Output of a DFT surrogate

tetragonal CdSnP2 (cadmium tin diphosphide) in I-42d, #122, P vacancy by ML-r2SCAN+rVV10 with HSE06 band edges (remark: further charges may be stable) => transition level above valence band (+1/0) 0.56 eV